Estimates, from a fitted model

Columns: ML-estimated bulk modulus B [GPa]; ML-estimated Debye characteristic temperature [K]; ML-estimated Vickers hardness [gigapascals]; ML-estimated rigidity modulus [GPa]; ML-estimated thermal conductivity [W/m·K]
InFe3, 111 291 3.15 44 13
Nd2Ce2O7, 158 419 7.6 71 5.1
VMoPt, 259 359 5.4 100 18
ScCo4Sb12 (Im-3, #204), 96 304 5.5 58 3.9
V4CrTe8, 49.0 201 2.56 25 1.4
NbCoC2, 273 654 15.8 150 21
Hf0.96Ce0.04O2, 190 463 10.9 100 6.7
NiCrO2, 170 502 9.1 74 44
MgCs2PrNi4, 24.6 150 2.32 12 9
TbP2, 84 361 7.4 53 3.0
EuHO2, 97 359 6.3 44 4.8
Fe2GaC, 182 458 6.5 90 13
Ta2.5Mo0.5Au, 227 249 7.3 90 11
Ca1.01Sn1.01Fe0.01Ge0.9016Si0.0784O5, 118 453 6.2 51 3.1
ClO2, 10.0 190 1.10 7.0 2.9
Zr3Te2, 47.4 241 3.00 35 10
Cr6AlSiC4, 197 630 7.7 110 7.9
CeFePt2O5, 187 330 8.2 58 4.3
HfN0.4P0.6, 193 361 14.4 110 17
Yb0.05Eu0.95, 11.7 117 0.211 8 1.2
Fe3F, 122 370 4.26 47 15
Ni3Ru, 219 449 1.58 90 63
GdPt2.9Co0.1, 186 254 4.07 76 17
Ce3Mg16Cu6Sn6Ge8, 61 312 4.14 40 13